Approximate values from a learned model for real and hypothetical materials (not simulated directly):

InTa2O7F (Cmmm, no. 65), at 300 K
functional: ML-r2SCAN
four phonon percent of heat carrying phonons scattering: 11.6

Mn3SiO8 (P-3m1, no. 164), at 300 K
functional: ML-r2SCAN
four phonon percent of heat carrying phonons scattering: 2.12

Tl6BiSb(BO3)6 (R-3), at 300 K
functional: ML-r2SCAN+U
four phonon percent of heat carrying phonons scattering: 22.7

RbWSbO6 (Ima2, no. 46), at 300 K
functional: ML-r2SCAN
four phonon percent of heat carrying phonons scattering: 15.5

LaSb5Se3S6 (R3m, no. 160), at 300 K
functional: ML-r2SCAN+rVV10
four phonon percent of heat carrying phonons scattering: 13.3

BaTiS3 (P-3), at 300 K
functional: ML-r2SCAN
four phonon percent of heat carrying phonons scattering: 15.6

CrSiS3 (R-3), at 300 K
functional: ML-r2SCAN+rVV10
four phonon percent of heat carrying phonons scattering: 3.77

La3SiBiO8 (Ia-3, no. 206), at 300 K
functional: ML-r2SCAN
four phonon percent of heat carrying phonons scattering: 10.4

MgCr11O17 (P63/mmc), at 300 K
functional: ML-r2SCAN
four phonon percent of heat carrying phonons scattering: 2.93

Bi2ZrO5 (P2, no. 3), at 300 K
functional: ML-r2SCAN
four phonon percent of heat carrying phonons scattering: 16.2

Ba2MnNi2O8(OH) (P21/m), at 300 K
functional: ML-r2SCAN+U
four phonon percent of heat carrying phonons scattering: 9.9

ZnGaInTeSe3 (P1, no. 1), at 300 K
functional: ML-r2SCAN+rVV10
four phonon percent of heat carrying phonons scattering: 8.5

Na3RhCl6 (P-31c, no. 163), at 300 K
functional: ML-r2SCAN+U
four phonon percent of heat carrying phonons scattering: 14.0

K2Zr2O5 (Pnna), at 300 K
functional: ML-r2SCAN
four phonon percent of heat carrying phonons scattering: 14.7

LiScCr9MoO18 (P1), at 300 K
functional: ML-r2SCAN+U
four phonon percent of heat carrying phonons scattering: 2.68

InGaTeO6 (P-31c), at 300 K
functional: ML-r2SCAN
four phonon percent of heat carrying phonons scattering: 3.05

Te20O41 (P1, no. 1), at 300 K
functional: ML-r2SCAN
four phonon percent of heat carrying phonons scattering: 11.6

Ba2ZnIrO6 (Fm-3m, no. 225), at 300 K
functional: ML-r2SCAN
four phonon percent of heat carrying phonons scattering: 12.3

O3Zn (I4/mmm), at 300 K
functional: ML-r2SCAN
four phonon percent of heat carrying phonons scattering: 21.0

MgZrS3 (P21/m, no. 11), at 300 K
functional: ML-r2SCAN
four phonon percent of heat carrying phonons scattering: 6.0

Zn2LaTaN4 (Pmn21, no. 31), at 300 K
functional: ML-r2SCAN
four phonon percent of heat carrying phonons scattering: 6.1

CaZn2O6 (P-31m, no. 162), at 300 K
functional: ML-r2SCAN
four phonon percent of heat carrying phonons scattering: 7.4

BaTaF7 (P21/m, no. 11), at 300 K
functional: ML-r2SCAN
four phonon percent of heat carrying phonons scattering: 24.2

Au2CdSiTe4 (Cm, no. 8), at 300 K
functional: ML-r2SCAN
four phonon percent of heat carrying phonons scattering: 26.9